cubic CmP(211) surface (space group No. 225) / ML-RPBE / adsorption energy of H by RPBE: 0.01 eV
trigonal Ti4ZnP4W(11-20) surface (space group No. 156) / ML-DFT-r2SCAN / adsorption energy of C by r2SCAN: 1.75 eV
trigonal Au3Pb4RhNi5Co4Sc4(10-12) surface (space group No. 164) / an ML model of the study of adsorption in HSE06+D4 (starting from r²SCAN's structures) / adsorption energy of Cl by HSE06+D4: -2.22 eV
orthorhombic MoTi3N5(010) surface (space group No. 63) / ML-RPBE / adsorption energy of N by RPBE: 0.86 eV
full-Heusler SnNbNi2(110) surface / an ML model of the study of adsorption in HSE06+D4 (starting from r²SCAN's structures) / adsorption energy of H by HSE06+D4: -0.98 eV
monoclinic HfRaSe3(11-2) surface (space group No. 12) / ML-RPBE / adsorption energy of OH by RPBE: 0.32 eV
monoclinic Nb6ZrHfN10(010) surface (space group No. 8) / ML-RPBE / adsorption energy of H by RPBE: -0.21 eV
Li2Sc2Ta4Mo3O23 (space group Pba2), (100) surface / an ML model of the study of adsorption in HSE06+D4 (starting from r²SCAN's structures) / adsorption energy of H by HSE06+D4: -0.57 eV